Rough figures, taken from calculations and perturbed at random

approximate HSE run on ferroelectric orthorhombic HfO2, Al incorporated on the Hf sublattice adjacent to Y incorporated on the Hf sublattice (Al_Hf–Y_Hf) (remark: the host may rearrange around Al_Hf–Y_Hf(+2); the host may rearrange around Al_Hf–Y_Hf(+1)) finished: transition level above valence band (+2/+1) = 0.21 eV
approximate HSE run on monoclinic HfZrO4 in Pc, N incorporated on the O sublattice adjacent to an O-site vacancy (N_O–V_O), an ordered alloy (remark: a level of N_O–v_O may be missing) finished: transition level above valence band (0/-1) = 4.01 eV
approximate HSE run on α-Al2O3, Al-site vacancy (V_Al) (remark: v_Al can rearrange into a lower defect) finished: transition level above valence band (-1/-2) = 1.21 eV
approximate HSE run on α-quartz SiO2 in P3221, Sn incorporated on the Si sublattice adjacent to a Si-site vacancy (Sn_Si–V_Si) (remark: Sn_Si–v_Si(-2) can rearrange into a lower defect; Sn_Si–v_Si(-2) may not be converged; Sn_Si–v_Si(-4) may not be converged; Sn_Si–v_Si can rearrange into a lower defect) finished: transition level above valence band (-2/-4) = 5.48 eV
approximate HSE run on 4H-SiC, B incorporated on the C sublattice adjacent to Be incorporated on the Si sublattice (B_C–Be_Si) (remark: B_C–Be_Si(+3) can rearrange into a lower defect; B_C–Be_Si(+2) can rearrange into a lower defect; B_C–Be_Si(+2) has rearranged away from the named sites; B_C–Be_Si can rearrange into a lower defect) finished: transition level above valence band (+3/+2) = 0.41 eV